These calculated values have been blurred a little, so none is exact

compound	case	method	transition level above valence band (+3/+2) [eV]
baddeleyite-type HfO2	complex of a vacancy left by a missing O atom and one W atom in place of a host Hf atom at nearest-neighbour separation	approximate HSE06	4.09